Estimated by a model fitted to DFT

P6/mmm ScB2(10-11) on top of Cmce Ga(001)
functional: ML-r2SCAN+rVV10
work of separation: 2.2 J/m²

P6_3/mmc Ti3AlC2(0001) on top of Im-3m Ta(111)
functional: ML-r2SCAN+rVV10
work of separation: 3.93 J/m²

Pm-3m LuPd(100) on F-43m Li2AgSb(110)
functional: ML-r2SCAN+rVV10
remark: this method failed a lab check: work of separation
work of separation: 1.88 J/m²

Y2Si2O7(111) covered by Sc(0001)
functional: ML-r2SCAN+rVV10
remark: this method failed a lab check: a work of adhesion's change between two substrates
work of separation: 1.7 J/m²

P-3m1 Ti2O(0001) on top of Pnnm Pd2B(010)
functional: ML-r2SCAN+rVV10
work of separation: 4.32 J/m²

P-6m2 WN(10-10) on C2/m Nb6C5(11-1)
functional: ML-r2SCAN+rVV10
work of separation: 2.66 J/m²

Pnma Nb2C(100) on Cmmm Ta5B6(010)
functional: ML-r2SCAN+rVV10
work of separation: 4.39 J/m²

Pnma Pt2Ge3(100) on top of Fm-3m TbAs(100)
functional: ML-r2SCAN+rVV10
work of separation: 1.73 J/m²